Machine-learning estimates, not calculations

crystal	method	remark	W_sep [J m⁻²]
Ba3SiO5(110)/InF3(01-12) stack	surrogate r²SCAN+rVV10	-	2.2
CuSe2(010)/ZrMo2(110) stack	surrogate r²SCAN+rVV10	-	3.9
Na(110) coating on HfC(001)	surrogate r²SCAN+rVV10	this method has passed no lab check, and failed one on pairs that react	1.1
ScB12(111)/ScAs(100) stack	surrogate r²SCAN+rVV10	-	2.4